Rough figures, taken from calculations and perturbed at random

1. cubic BN, single C atom replacing B immediately neighbouring the Be_B substitutional defect: approximate HSE06 binding energy at E_F = the valence band's top 0.49 eV
2. polar orthorhombic HfO2 (Pca21), silicon replacing a hafnium atom next to a vacant hafnium site: approximate HSE06 (remark: the host may rearrange around Si_Hf–v_Hf(-2); v_Hf can rearrange into a lower defect) energy released by the reaction Si_Hf(0) + v_Hf(-2) → Si_Hf–v_Hf(-2) 1.49 eV
3. α-Al2O3, nearest-neighbour configuration of N occupying one O site and F on the O sublattice: approximate HSE06 binding energy associated with F_O(+1) + N_O(+1) → F_O–N_O(+2) -0.06 eV
4. HfZrO4 (Pc), substitutional F on the O site adjacent to substitutional C on the O site, an ordered alloy: approximate HSE06 fixed-charge binding energy for C_O(-2) + F_O(0) → C_O–F_O(-2) 0.56 eV
5. wurtzite GaN (P63mc), P substituting for N and Sc occupying one Ga site on neighbouring sites: approximate HSE06 binding energy of the neutral pair -0.18 eV
6. hexagonal La2O3 (P-3m1), Zr occupying one La site directly beside an interstitial O atom: approximate HSE06 binding energy (attraction positive) for Zr_La(+1) + O_i(-2) → Zr_La–O_i(-1) 1.35 eV
7. 4H-SiC (P63mc), As_Si-P_C complex: approximate HSE06 (remark: As_Si–P_C(0) can rearrange into a lower defect) pair binding energy for a Fermi level at the conduction band's bottom 0.76 eV
8. beta-Si3N4, nearest-neighbor pair of a magnesium atom occupying a silicon site and carbon in place of one silicon atom: approximate HSE06 binding energy (positive if they attract) (C_Si(0) + Mg_Si(0) → C_Si–Mg_Si(0)) 2.74 eV